## Ba2NiRuTe6 [Pmc21]
ML-r²SCAN results
spin polarisation at Fermi level: 14 %

## GaBa2F7 [C2/c]
ML-r²SCAN results
density: 4.97 g/cm³

## Co21GaSb2 [P-62c]
ML-r²SCAN results
lead of parallel spins over the best other order: 43 meV per magnetic atom

## LiAsSi2O6 [P-1]
ML-r2SCAN+U results
Poisson ratio: 0.217

## AuLaBaSeS2 [Cmcm], Mg substitutional on La
ML-r2SCAN+rVV10 with HSE06 band edges results
remark: further charges may be stable
transition level below conduction band (+1/0): 2.14 eV

## CsTaIn2O6 [C2/m], (201) surface, from the bulk band edges
ML-HSE06 results
electron affinity: 2.74 eV

## ZrNb2Si3Se6S3 [Pm]
ML-r2SCAN and r2SCAN+rVV10 results
reflectance below the gap: 0.262

## Hf4RhCo [P4/mmm]
ML-r²SCAN results
absorption of a small sphere in water (400 to 700 nm): 12.9 μm²/μm³

## Sc2OSeF2 [P63/m]
ML-r2SCAN shifted to the HSE06 gap results
refractive index at 589 nm (across c): 2.26

## C8H8HgN2O6 [P21/c]
ML-r2SCAN+rVV10 shifted to the HSE06 gap results
direct absorption at 589 nm: 0.0 per μm

## Sc2H2S [P63/mmc]
ML-r²SCAN results
permittivity at 633 nm (ε1): 2.0

## AlLa3S6 [Cmc21]
ML-r2SCAN+rVV10 and r2SCAN results
hole Frohlich coupling: 2.40